Li in hcp Co at 450 K by ML-r²SCAN -> free energy of grain boundary segregation -0.22 eV
Ca(100) (Fm-3m)/MgF2(110) (P4_2/mnm) by ML-r2SCAN+rVV10 (remark: this method failed a lab check) -> interface separation energy 0.69 J/m²
Sc2Ti2O7 (C2/c), (221) surface by ML-r²SCAN -> ionisation energy 7.10 eV
NiMoO(VO4)2 (Pnma, #62) by ML-r2SCAN+U -> hole effective mass 4.5 mₑ
glassy GeTeSe (atomic ratio Ge:Te:Se = 11:55:34) by ML-r2SCAN+rVV10 (remark: a learned potential made the glass) -> density (d) 5.13 g/cm³
TbNi6Si4(11-23) surface (P-6m2, #187) by ML-r2SCAN+rVV10 -> workfunction 4.42 eV
Au4ZnIn7 (P-3m1, #164) by ML-r²SCAN -> predicted bandgap energy 0.00 eV
WFe4BeB2(001) surface (I4/mcm, #140) by ML-BEEF-vdW, on RPBE's structures -> ΔE_ads of S* (DFT, BEEF-vdW) -2.63 eV
HfF4 (I4/mmm), (001) surface, from the bulk band edges by ML-r2SCAN+rVV10 -> ionisation energy 11.04 eV
glassy Ta18.6B14O67.4 by ML-r2SCAN+rVV10 (remark: a learned potential made the glass) -> density (d) 5.64 g/cm³
PtSn2/Ge(001) interface by ML-r2SCAN with HSE06 band edges (remark: this method failed a lab check) -> n-type barrier height 0.68 eV
amorphous Y52Zr48 by ML-r2SCAN with HSE06's shift (remark: a learned potential made the glass; this method failed a lab check) -> predicted Tauc optical gap 2.32 eV
HfNi2Ga/AlGaN2(0001) interface by ML-r2SCAN with HSE06 band edges (remark: this method failed a lab check) -> n-type barrier height 1.20 eV
glassy Hf19.2Si12.3Sr2.7O65.8 by ML-r2SCAN with HSE06's shift (remark: a learned potential made the glass; this method failed a lab check) -> predicted Tauc optical gap 5.86 eV
Co2GaF7 (P2_1/c, #14) by ML-r2SCAN+U and HSE06 -> low-frequency dielectric constant 6.14
Ba3La5Y4 (Cm, #8) by ML-r²SCAN -> bulk modulus B0 20.7 GPa
NbCrN on CdS(10-10) by ML-r²SCAN -> interfacial energy γ -0.13 J/m²
Ca2BiF (P2_1/c, #14), Bi self-interstitial by ML-r2SCAN+rVV10 with HSE06 band edges (remark: further charges may be stable) -> (1+/0) level relative to the valence band maximum 0.53 eV
Sc4Ge3 (I-43d), (321) surface by ML-r²SCAN -> surface energy per unit area 1.51 J/m²
rubidium(I) oxide (Rb2O) (Fm-3m, #225) by ML-r2SCAN+rVV10 -> formation energy -1.08 eV per atom
SrLi2Te2(210) surface (Pnma, #62) by ML-r²SCAN -> ionisation energy 4.94 eV
MgSe2O7 (P-1, #2) by ML-r²SCAN -> ε_inf 2.58
P6/mmm TaB2(10-12) on I4/mmm SnF4(001) by ML-r2SCAN+rVV10 with HSE06 band edges (remark: this method failed a lab check) -> n-type barrier height 0.05 eV
La2Mg2Sc2CoSn (P3m1, #156) by ML-r2SCAN, quasi-harmonic to first order -> r²SCAN orientation-averaged coefficient of linear thermal expansion at 300 K 12.5 ppm/K
ZnCd2Te3 (Cmc2_1, #36) by ML-r2SCAN and r2SCAN+rVV10 -> low-frequency dielectric constant 10.2
ScHfFe4(331) surface (F-43m, #216) by ML-r²SCAN -> surface energy per unit area 2.45 J/m²
Ag3In/InAs(001) interface by ML-r²SCAN -> interfacial energy γ 0.63 J/m²
ZnB4O10 (P1, #1) by ML-r²SCAN -> low-frequency dielectric constant 4.95
glassy Ti–Al–O–N (23.7 at.% Ti, 12.2 at.% Al, 60.9 at.% O and 3.2 at.% N) by ML-r2SCAN+rVV10 (remark: a learned potential made the glass) -> density (d) 3.75 g/cm³
GaNbMoO7 (P3m1) by ML-HSE06 -> predicted bandgap energy 4.06 eV
MnHAlO4·H2O (P2_1, #4) by ML-r2SCAN+U+rVV10 -> hole effective mass 10.3 mₑ
NiSO4 (P21/m) by ML-r²SCAN -> predicted bandgap energy 2.71 eV